Estimated by a model fitted to DFT

estimated HSE06 predicts that the P_O-F_i complex in monoclinic HfO2 (space group P21/c) has a pair binding energy at total charge +2 of 2.35 eV. ML-predicted r2SCAN gives vacancy-mediated K diffusion in Ni (space group Fm-3m) (fcc, on Ni's site, paired with a vacancy of Ni) a migration barrier of 1.65 eV. ML-estimated HSE06 predicts that a vacancy of Cu next to interstitial F in cuprite (Cu2O) has a pair binding energy (v_Cu(0) + F_i(0) → v_Cu–F_i(0)) of 1.94 eV. ML-predicted HSE06 hybrid DFT gives Lu on Ga's site next to interstitial vanadium (V, which isn't a vacancy) in zinc-blende GaP (space group F-43m) a binding energy E$_{b}$ for Fermi level at the conduction band minimum (isolated defects minus complex) of 0.3 eV. estimated HSE06 gives diffusing Br interstitials carrying total charge +1 in ZrSiO4 (space group I41/amd) (zircon-type) a rate-limiting migration barrier of 0.32 eV. estimated hybrid DFT (HSE06) predicts that a vanadium interstitial neighboring a Ge substitutional in diamond cubic Si (space group Fd-3m) (remark: shallow levels aren't counted) has a (2+/+) double donor level above the valence band of 0.38 eV. surrogate r2SCAN predicts that Ga atom at an interstitial site in charge state +3 in ZnSe (zinc-blende) has an activation energy for migration of 1.23 eV. estimated HSE06 gives In on Ga's site next to interstitial Fe in β-Ga2O3 (space group C2/m) (remark: shallow levels aren't counted) a +1/0 level relative to the VBM of 3.69 eV. surrogate HSE06 gives Br on Te's site next to Cl on Te's site in zinc-blende CdTe (remark: shallow levels aren't counted) a (+2/0) level measured from the valence band maximum of 1.41 eV. surrogate HSE06 predicts that P in place of one Ga atom next to a N interstitial in wurtzite GaN has an association energy for P_Ga(+2) + N_i(+1) → P_Ga–N_i(+3) of -0.91 eV. ML-HSE06 gives the 1NN complex of a vacancy left by a missing Hf atom with a single Y atom replacing Si in zircon-type HfSiO4 an association energy for Y_Si(-1) + v_Hf(-2) → Y_Si–v_Hf(-3) of 1.09 eV. ML-estimated HSE06 predicts that Be on Si's site next to a vacancy of Si in beta-Si3N4 (space group P63/m) has a binding energy associated with Be_Si(-2) + v_Si(-1) → Be_Si–v_Si(-3) of -0.3 eV. ML-estimated HSE06 predicts that a fluorine atom occupying a sulfur site paired with substitutional gallium on the molybdenum sublattice in 2H-MoS2 has a binding energy in the neutral charge state of 1.62 eV. estimated HSE06 predicts that Te on the Ge sublattice immediately neighbouring O at an interstitial site in diamond-cubic Ge (space group Fd-3m) has a binding energy with pair and constituents neutral of 0.11 eV. ML-estimated HSE06 predicts that the La-on-Be substitution directly beside the K-on-Be substitution in wurtzite BeO has a binding energy (Fermi level at the conduction band's bottom) of 0.39 eV. surrogate r2SCAN gives interstitial Ba atoms with charge +2 in TiO2 (anatase) a diffusion barrier of 1 eV.